{"compound": "CdS", "space_group": "F-43m", "system": "interstitial C", "method": "an ML model of the study of a defect (r2SCAN, against HSE06's band edges)", "remark": "further charges may be stable", "defect's formation energy in mid-gap, under the growth that favours it [eV]": 4.75}